# ML estimates for real and hypothetical materials

amorphous Ni87Si13 oxynitride with 23% N by ML-r²SCAN+rVV10 (remark: a learned potential made the glass) => Young's modulus E 105 GPa
CaCdO2 (Cm), Cd on O's site by ML-DFT-HSE06 (remark: further charges may be stable) => (0/-) level relative to the valence band maximum 2.82 eV
amorphous Ti45Cr41Si14 oxide by ML-DFT-HSE06 (remark: a learned potential made the glass) => estimated electronic gap counting tail states 3.70 eV
amorphous HfSiO4 covered by Co by ML-DFT-r2SCAN (remark: a learned potential made the glass; this method failed a lab check) => effective work function (EWF) 4.47 eV